Within ML-r2SCAN+rVV10 with HSE06 band edges, cubic PbS(111) on an orthorhombic Rb2Se3(110) substrate is found to have a hole barrier from PbS into Rb2Se3 of 0.8 eV.